Machine-learning estimates, not calculations

{"compound": "dicobalt silicide (100) (Pnma)/aluminum titanate (011) (Cmcm) interface", "method": "ML-r2SCAN+rVV10", "remark": "this method failed a lab check: work of separation", "work of separation [J m⁻²]": 1.43}
{"compound": "Fm-3m HfC(100) on Fm-3m Rb2SnCl6(100)", "method": "ML-r2SCAN+rVV10", "remark": "this method failed a lab check: work of separation", "work of separation [J m⁻²]": 0.29}
{"compound": "tungsten diselenide (0001) (P6₃/mmc)/cesium germanium iodide (11-20) (R3m) interface", "method": "ML-r2SCAN+rVV10", "work of separation [J m⁻²]": 0.19}
{"compound": "Fm-3m TaN(100) on Pm-3m TiRu(110)", "method": "ML-r2SCAN+rVV10", "work of separation [J m⁻²]": 3.47}
{"compound": "tantalum monoboride (010) (Cmcm)/Pt₃Ge₂(100) (Pnma) interface", "method": "ML-r2SCAN+rVV10", "work of separation [J m⁻²]": 4.69}
{"compound": "Sr₃Sn₂O₇(100) (Cmcm)/PrSF(001) (P4/nmm) interface", "method": "ML-r2SCAN+rVV10", "work of separation [J m⁻²]": 0.94}
{"compound": "technetium(10-10) (P6₃/mmc)/nickel monoaluminide (110) (Pm-3m) interface", "method": "ML-r2SCAN+rVV10", "work of separation [J m⁻²]": 3.88}
{"compound": "rubidium hexachlorostannate (110) (Fm-3m)/barium stannate (110) (Pm-3m) interface", "method": "ML-r2SCAN+rVV10", "work of separation [J m⁻²]": 0.37}
{"compound": "terbium phosphate (110) (I4₁/amd)/zirconium silicate (110) (I4₁/amd) interface", "method": "ML-r2SCAN+rVV10", "work of separation [J m⁻²]": 1.43}
{"compound": "potassium(100) (Im-3m)/Na₂PtO₂(001) (Immm) interface", "method": "ML-r2SCAN+rVV10", "remark": "this method failed a lab check: work of separation", "work of separation [J m⁻²]": 0.41}
{"compound": "aluminum(111) (Fm-3m)/osmium diphosphide (001) (Pnnm) interface", "method": "ML-r2SCAN+rVV10", "remark": "this method failed a lab check: work of separation", "work of separation [J m⁻²]": 2.9}
{"compound": "palladium(110) (Fm-3m)/NdSF(001) (P4/nmm) interface", "method": "ML-r2SCAN+rVV10", "remark": "this method failed a lab check: work of separation", "work of separation [J m⁻²]": 1.93}